Surrogate-model predictions

{"formula": "SiC", "case": "interstitial W with charge 0, 3C", "xc": "surrogate HSE06", "long-range migration barrier [eV]": 2.45}